Machine-learning estimates, not calculations

[ML-r2SCAN+rVV10] hexagonal Hf(101̄0)/bcc Ta(110): work of separation = 4.32 J/m²
[ML-r2SCAN+rVV10] trigonal MgO₂H₂(0001)/monoclinic Te₂O₅(100): work of separation = 0.49 J/m²